- Ge<sub>2</sub>H<sub>8</sub>Cl<sub>3</sub>CuN in C2/c: ML-r2SCAN+rVV10 shifted to the HSE06 gap n at 589 nm 1.92
- Mg<sub>2</sub>ScAuTe<sub>5</sub> in Cmc2<sub>1</sub>: ML-r2SCAN shifted to the HSE06 gap+SOC n at 589 nm 3.30